At the ML-r2SCAN + SOC level, C8H8Cl2N2 (P21/c) shows a r2SCAN E_g w/ SOC of 3.5 eV.
According to ML-r²SCAN, Al4Au4Cu3Ni (No. 121) has a cell volume per atom of 15 Å³ per atom.
According to ML-HSE06 + SOC, the interface of Zn0.125Cd0.125Mg0.75S0.75Se0.25 with Ge0.1875Si0.8125, strained to Si0.75Ge0.25 (001) has an estimated energy gap of the first layer of 3.1 eV.
At the ML-r2SCAN+U level, Cu2YLaO4 (No. 164) (T = 300 K) shows a κ_ph with boundary scattering for 100 nm grains of 5 W/m·K.
At the ML-r²SCAN level, TmNi2B2C (Immm) shows an imaginary dielectric function ε_2 (interband only) at 1.25 eV of 18.
According to ML-r²SCAN, WInN2 (No. 162) has a magnetization M of 0.00 Bohr magnetons per atom.
At the ML-r²SCAN level, La7Ge2Te2 (No. 44) shows an estimated band gap with SOC of 0.0 eV.
At the ML-r²SCAN level, CsLaPH (P4/nmm) shows a cohesive energy E_c of 3.5 eV per atom.
At the ML-r2SCAN + SOC level, sodium polonide (Na2Po) (No. 225) shows a spin splitting Δ_CB of 0 meV.
According to ML-r²SCAN, InY (No. 221) has an imaginary dielectric function ε_2 (interband only) at 1.5 eV of 39.
According to ML-r²SCAN, Sr3ZnTa2O9 (P-3m1) (at 300 K) has a κ_L of 2.8 W/m·K.
According to ML-r2SCAN+rVV10 with HSE06 band edges, a Re substitutional on Mo in MoWSe4 (No. 35) (under the most favorable growth conditions for the defect) (remark: further charges may be stable) has a formation energy at the VBM for charge state 0 of 1.0 eV.